Estimated by a model fitted to DFT

TaRu (111)/MgBr2 (0001) interface by estimated r2SCAN+rVV10 (remark: this method failed a lab check: work of separation) => work of separation 0.42 J/m²
Ta4N5 (001)/NiS (10-11) interface by estimated r2SCAN+rVV10 => work of separation 1.64 J/m²
Fe (100)/Ge2As2Te5 (0001) interface by estimated r2SCAN+rVV10 (remark: this method failed a lab check: work of separation) => work of separation 2.08 J/m²
Ta2N (0001)/ScB2 (0001) interface by estimated r2SCAN+rVV10 => work of separation 9.29 J/m²